Estimates for ideal, clean interfaces

Calculations on TaN(10-10) [P-6m2] on Ir2P(110) [Fm-3m] with surrogate r²SCAN+rVV10 yield an interfacial work of separation of 2.11 J/m2.

With surrogate r²SCAN+rVV10, we obtain for ZrS2(0001) [P-3m1] on SrZnO2(101) [Pnma] an interfacial work of separation of 0.52 J/m2.

Calculations on In(101) [I4/mmm] on LaRh(111) [Cmcm] with surrogate r²SCAN+rVV10 yield an interfacial work of separation of 1.91 J/m2.

Calculations on Ta(110) [Im-3m] on LaGaO3(001) [Pnma] with surrogate r²SCAN+rVV10 (remark: this method failed a lab check: work of separation) yield an interfacial work of separation of 2.97 J/m2.

With surrogate r²SCAN+rVV10, we obtain for Pm-3m CuAu3(100) on Pnnm In4Se3(100) (remark: this method failed a lab check: work of separation) an interfacial work of separation of 1.49 J/m2.

Calculations on LiI(100) [Fm-3m] on Na2PtO2(001) [Immm] with surrogate r²SCAN+rVV10 yield an interfacial work of separation of 0.38 J/m2.

Calculations on HgCdTe2(001) [P-4m2] [zincblende (100)] on Xe(100) [Fm-3m] with surrogate r²SCAN+rVV10 yield an interfacial work of separation of 0.15 J/m2.

Calculations on P21/m V2O5(001) on R-3m Ba2NF(0001) with surrogate r²SCAN+rVV10 yield an interfacial work of separation of 1.13 J/m2.

With surrogate r²SCAN+rVV10, we obtain for V3Ge(111) [Pm-3n] on CdBr2(0001) [P63mc] [4H polytype] (remark: this method failed a lab check: work of separation) an interfacial work of separation of 0.89 J/m2.

With surrogate r²SCAN+rVV10, we obtain for NbAs2(001) [C2/m] on ZnSiN2(010) [Pna21] (remark: this method failed a lab check: work of separation) an interfacial work of separation of 1.98 J/m2.

Calculations on Ce(111) in contact with IrO2(101) with surrogate r²SCAN+rVV10 (remark: this method has passed no lab check, and failed one on pairs that react) yield an interfacial work of separation of 5.58 J/m2.

With surrogate r²SCAN+rVV10, we obtain for I4/mcm W2B(101) on Fm-3m LuS(100) an interfacial work of separation of 3.07 J/m2.

Calculations on Al3Sc(111) in contact with MoO2(100) with surrogate r²SCAN+rVV10 (remark: this method has passed no lab check, and failed one on pairs that react) yield an interfacial work of separation of 2.12 J/m2.

Calculations on SrZnO2(001) [Pnma] on GaN(111)A [F-43m] with surrogate r²SCAN+rVV10 yield an interfacial work of separation of 2.71 J/m2.

With surrogate r²SCAN+rVV10, we obtain for LaRu2(110) [Fd-3m] on CdSe(11-20) [P63mc] (remark: this method failed a lab check: work of separation) an interfacial work of separation of 1.75 J/m2.

Calculations on CoPt(001) [P4/mmm] on PdTe(10-10) [P63/mmc] with surrogate r²SCAN+rVV10 yield an interfacial work of separation of 2.43 J/m2.

With surrogate r²SCAN+rVV10, we obtain for Ni3S2(01-12) [R32] on Rb2PbCl6(110) [Fm-3m] (remark: this method failed a lab check: work of separation) an interfacial work of separation of 0.91 J/m2.

Calculations on Pd3Sn(111) [Pm-3m] on RbSmSe2(10-14) [R-3m] with surrogate r²SCAN+rVV10 (remark: this method failed a lab check: work of separation) yield an interfacial work of separation of 0.87 J/m2.

Calculations on I-4 Ni3P(110) on P63/mmc PtSn(10-11) with surrogate r²SCAN+rVV10 yield an interfacial work of separation of 2.52 J/m2.

With surrogate r²SCAN+rVV10, we obtain for R-3m PdCoO2(01-15) on P21/m Nb2Se3(10-1) an interfacial work of separation of 1.32 J/m2.

Calculations on Ir(001) in contact with 4H-type SiC(11−20) with surrogate r²SCAN+rVV10 (remark: this method failed its lab check) yield an interfacial work of separation of 4.17 J/m2.

Calculations on SnTe(110) [Fm-3m] on La2Hf2O7(110) [Fd-3m] with surrogate r²SCAN+rVV10 yield an interfacial work of separation of 0.48 J/m2.

Calculations on Ca2Sn(001) [Pnma] on Ga2O3(01-12) [R-3c] with surrogate r²SCAN+rVV10 yield an interfacial work of separation of 1.6 J/m2.

Calculations on Pmmn CuTe(001) on P63/m Nb3Se4(10-10) with surrogate r²SCAN+rVV10 yield an interfacial work of separation of 0.85 J/m2.

Calculations on MgF2(110) [P42/mnm] on AgAlSe2(101) [I-42d] with surrogate r²SCAN+rVV10 yield an interfacial work of separation of 0.73 J/m2.

With surrogate r²SCAN+rVV10, we obtain for PbTiO3(100) [P4mm] on Al2O3(100) [C2/m] an interfacial work of separation of 2.05 J/m2.

Calculations on Co(10-11) [P63/mmc] on In2Ge2O7(010) [C2/m] with surrogate r²SCAN+rVV10 (remark: this method failed a lab check: work of separation) yield an interfacial work of separation of 1.84 J/m2.

With surrogate r²SCAN+rVV10, we obtain for P42/mnm Ti2N(111) on Fm-3m Ag(100) an interfacial work of separation of 2.81 J/m2.

Calculations on SrCaSn(100) [Pnma] on ZnGeN2(100) [Pna21] with surrogate r²SCAN+rVV10 yield an interfacial work of separation of 1.83 J/m2.

Calculations on GaGeTe(0001) [R-3m] on BaZrN2(001) [P4/nmm] with surrogate r²SCAN+rVV10 yield an interfacial work of separation of 0.44 J/m2.

Calculations on Fd-3m MgAl2O4(110) on Pbcn MgNb2O6(010) with surrogate r²SCAN+rVV10 yield an interfacial work of separation of 1.17 J/m2.

Calculations on LiGa(100) [Fd-3m] on PtAs2(100) [Pa-3] with surrogate r²SCAN+rVV10 (remark: this method failed a lab check: work of separation) yield an interfacial work of separation of 1.8 J/m2.